# Neural-network predictions for real and hypothetical materials (not simulated directly)

amorphous W$_{27}$P$_{34}$Te$_{39}$ by ML-r²SCAN with HSE06's shift (remark: a learned potential made the glass; this method failed a lab check) -> estimated E$_{Tauc}$ 1.20 eV
amorphous Al85Cu15 oxynitride with 22% N by ML-r²SCAN with HSE06's shift (remark: a learned potential made the glass; this method failed a lab check) -> estimated E$_{Tauc}$ 4.06 eV
amorphous Te77Nb23 oxide by ML-r²SCAN with HSE06's shift (remark: a learned potential made the glass; this method failed a lab check) -> estimated E$_{Tauc}$ 3.55 eV
amorphous Si84Al10Ti6 oxide by ML-r²SCAN with HSE06's shift (remark: a learned potential made the glass; this method failed a lab check) -> estimated E$_{Tauc}$ 4.91 eV
amorphous 52Nb$_{2}$O$_{5}$-48Ta$_{2}$O$_{5}$ (mol%) by ML-r²SCAN with HSE06's shift (remark: a learned potential made the glass; this method failed a lab check) -> estimated E$_{Tauc}$ 4.27 eV
amorphous Si$_{0.81}$Al$_{0.13}$Sr$_{0.06}$O$_{0.371}$N$_{1.003}$ by ML-r²SCAN with HSE06's shift (remark: a learned potential made the glass; this method failed a lab check) -> estimated E$_{Tauc}$ 4.78 eV
amorphous Sb35Si20Ge18Te27 by ML-r²SCAN with HSE06's shift (remark: a learned potential made the glass; this method failed a lab check) -> estimated E$_{Tauc}$ 0.40 eV
amorphous Ge$_{14}$Sb$_{26}$Se$_{60}$ by ML-r²SCAN with HSE06's shift (remark: a learned potential made the glass; this method failed a lab check) -> estimated E$_{Tauc}$ 1.44 eV
amorphous Sn45Te55 by ML-r²SCAN with HSE06's shift (remark: a learned potential made the glass; this method failed a lab check) -> estimated E$_{Tauc}$ 0.47 eV
amorphous Ge$_{38}$Te$_{25}$Sn$_{37}$ by ML-r²SCAN with HSE06's shift (remark: a learned potential made the glass; this method failed a lab check) -> estimated E$_{Tauc}$ 0.27 eV
amorphous 64HfO$_{2}$-16TiO$_{2}$-12ZrO$_{2}$-8SiO$_{2}$ (mol%) by ML-r²SCAN with HSE06's shift (remark: a learned potential made the glass; this method failed a lab check) -> estimated E$_{Tauc}$ 4.39 eV
amorphous Ta64Te36 oxide by ML-r²SCAN with HSE06's shift (remark: a learned potential made the glass; this method failed a lab check) -> estimated E$_{Tauc}$ 4.11 eV
amorphous 92.3La$_{2}$O$_{3}$-7.7HfO$_{2}$ (mol%) by ML-r²SCAN with HSE06's shift (remark: a learned potential made the glass; this method failed a lab check) -> estimated E$_{Tauc}$ 4.87 eV
amorphous Al$_{13}$S$_{87}$ by ML-r²SCAN with HSE06's shift (remark: a learned potential made the glass; this method failed a lab check) -> estimated E$_{Tauc}$ 2.28 eV
amorphous 84.4ZrO$_{2}$-15.6Ta$_{2}$O$_{5}$ (mol%) by ML-r²SCAN with HSE06's shift (remark: a learned potential made the glass; this method failed a lab check) -> estimated E$_{Tauc}$ 4.87 eV
amorphous Sr50Hf39Y11 oxynitride with 91% N by ML-r²SCAN with HSE06's shift (remark: a learned potential made the glass; this method failed a lab check) -> estimated E$_{Tauc}$ 2.75 eV
amorphous 63.7SiO$_{2}$-25B$_{2}$O$_{3}$-11.2BaO (mol%) by ML-r²SCAN with HSE06's shift (remark: a learned potential made the glass; this method failed a lab check) -> estimated E$_{Tauc}$ 7.10 eV
amorphous In$_{41}$Se$_{59}$ by ML-r²SCAN with HSE06's shift (remark: a learned potential made the glass; this method failed a lab check) -> estimated E$_{Tauc}$ 1.23 eV
amorphous Ge$_{59}$Se$_{19}$Te$_{22}$ by ML-r²SCAN with HSE06's shift (remark: a learned potential made the glass; this method failed a lab check) -> estimated E$_{Tauc}$ 0.42 eV
amorphous 47.5Al$_{2}$O$_{3}$-19.2Na$_{2}$O-20SiO$_{2}$-13.3GeO$_{2}$ (mol%) by ML-r²SCAN with HSE06's shift (remark: a learned potential made the glass; this method failed a lab check) -> estimated E$_{Tauc}$ 5.14 eV
amorphous Ga$_{12}$In$_{9}$Te$_{79}$ by ML-r²SCAN with HSE06's shift (remark: a learned potential made the glass; this method failed a lab check) -> estimated E$_{Tauc}$ 0.69 eV
amorphous Ge$_{13}$Se$_{54}$S$_{28}$Te$_{5}$ by ML-r²SCAN with HSE06's shift (remark: a learned potential made the glass; this method failed a lab check) -> estimated E$_{Tauc}$ 1.66 eV
amorphous Ta87Mg7Sc6 oxide by ML-r²SCAN with HSE06's shift (remark: a learned potential made the glass; this method failed a lab check) -> estimated E$_{Tauc}$ 4.70 eV
amorphous 76SiO$_{2}$-24GeO$_{2}$ (mol%) by ML-r²SCAN with HSE06's shift (remark: a learned potential made the glass; this method failed a lab check) -> estimated E$_{Tauc}$ 6.08 eV